Surrogate-model predictions for materials that may not exist (not calculations).

According to ML-hybrid DFT (HSE06), Si on As's site in ZnAs2 (I41/acd) (remark: further charges may be stable) has a (0/−1) thermodynamic transition level above the valence band edge of 0.12 eV. According to ML-DD-RSH-CAM, S vacancy in Mg3ZnS4 (Pmn21) (remark: further charges may be stable) has a (+1/0) thermodynamic transition level above the valence band edge of 2.90 eV. At the ML-DFT (r2SCAN) level, P3N5 (P-3, no. 147) (at 300 K) shows a lattice thermal conductivity κ_pure of isotopically pure material of 20.1 W m⁻¹ K⁻¹. At the ML-DFT (r2SCAN) level, the a-SiO2–NiPd interface (remark: a learned potential made the glass) shows a work of separation W_sep without relaxation of 0.53 J m⁻². At the ML-DFT (r2SCAN) level, ScPd3 on GaN(10-10) shows a γ_int of 0.85 J m⁻². At the ML-DFT (r2SCAN) level, the (101) NiRu surface (Pnma, no. 62) shows a specific surface energy of 2.50 J m⁻². According to ML-r2SCAN+rVV10, C8H14Cl4CuN4S2 (P-1) has an estimated VBM–CBM gap of 1.19 eV. According to ML-DFT (r2SCAN), the a-HfO2–Cr3Au interface (remark: a learned potential made the glass) has a work of separation W_sep without relaxation of 1.90 J m⁻². According to ML-DFT (r2SCAN), amorphous 50SiO2·38.9TiO2·6.1Y2O3·5Ta2O5 (remark: a learned potential made the glass) has a formation energy E_f of -3.04 eV atom⁻¹. At the ML-hybrid DFT (HSE06) level, Y4Te7 (P-1, no. 2) shows an estimated VBM–CBM gap of 0.88 eV. At the ML-DFT (r2SCAN) level, YZrTc4 (P-3m1) shows a bulk modulus B of 198 GPa. According to ML-r2SCAN+rVV10, monoclinic Cu2SiS3(010) on orthorhombic ZnSb(010) (remark: this method failed a lab check) has an interfacial work of separation of 0.56 J m⁻². According to ML-r2SCAN with HSE06's shift, a-Mg0.52Al0.48O0.496N0.496 (remark: a learned potential made the glass; this method failed a lab check) has an estimated optical band gap (Tauc) of 3.37 eV. According to ML-hybrid DFT (HSE06), LiAl5Sb5I (Pmn21, no. 31) has an estimated VBM–CBM gap of 1.78 eV. At the ML-DFT (r2SCAN) level, a dilute Co solute in Ni shows a dissolution energy from the elemental solute of -0.01 eV. At the ML-DFT (r2SCAN) level, Ge2LaPbO6 (P21/c, no. 14) shows a modulus of rigidity of 31.7 GPa. According to ML-DFT (r2SCAN), Sr2NdNbO6 (P21/c, no. 14) (remark: without LO-TO splitting) has a highest optical phonon frequency at Γ of 765 1/cm. At the ML-DFT (r2SCAN) level, Mg8PtIn5 (Pmm2, no. 25) shows an ωp of 5.33 eV. According to ML-r2SCAN+rVV10 with HSE06 band edges, Ir(111) on PbWO4(001) (scheelite structure) has an n-type barrier height of 1.95 eV. According to ML-DFT (r2SCAN), LiY2BeAlZnS7 (I-4, no. 82) (at 300 K) has a lattice thermal conductivity κ_pure of isotopically pure material of 2.37 W m⁻¹ K⁻¹. According to ML-r2SCAN+U, Al6PdPt2O12 (I41/a, no. 88) (remark: without LO-TO splitting) has a highest optical phonon frequency at Γ of 852 1/cm. At the ML-r2SCAN+rVV10 level, the (110) SrPr2CuO5 surface (P4/mbm, no. 127) (remark: 4f levels left out) shows a valence band maximum below the vacuum level of 3.46 eV. At the ML-r2SCAN+rVV10 with HSE06 band edges level, cubic Rb2O(110) on ferroelectric orthorhombic ZrO2(100) shows a valence band offset (Rb2O relative to ZrO2) of 2.16 eV. At the ML-r2SCAN with hybrid band edges level, a-BeO on Ge (remark: a learned potential made the glass; this method failed a lab check) shows a ΔEc (BeO relative to Ge) of 4.18 eV.